Surrogate-model predictions

compound	case	functional	reaction energy gain for Cr_i(-1) + Na_i(+1) → Cr_i–Na_i(0) [eV]
wurtzite AlN	interstitial Cr next to interstitial Na	ML-HSE06	1.18